Estimates, from a fitted model

Each compound, then its ML-estimated work function [eV]
Cl1 Sb1 Te1 5.17
Al7 Co1 Er3 3.83
I1 Sb1 4.97
F6 Mg1 7.28
rhombohedral Cr1 P2 Se6 [R3, No. 146] 5.03
Ca1 Te2 4.09
As2 Fe2 Ni1 4.55
Ca2 Rh3 Se2 3.69
GdN1.5Ge0.5 3.59
Ge0.98Ga0.02 4.72
InGeS 4.69
Ba1 Co1 F1 Se1 3.53
Mo1 Ni2 S4 5.23
Pr0.5La1.5GeI2 3.88
Br1 Pb1 Ru1 S1 4.74
Br0.6Cl0.4 5.32
Ge1 S4 Ta2 4.57
Al2 Nb3 4.18
Ag2 Ga2 Ge1 O5 5.26
Si0.76Ge0.24 4.98
Al3 As1 Te3 5.01
Co2 O1 4.59
SrTa3Ir6 3.36
Cs2Zn3S4 4.11